Estimates for ideal, clean interfaces

Calculations on Fm$\bar{3}$m LaH$_2$ (111) grown on P2$_1$3 RhSi (100) with surrogate r2SCAN+rVV10 yield a work of separation of 2.33 J/m².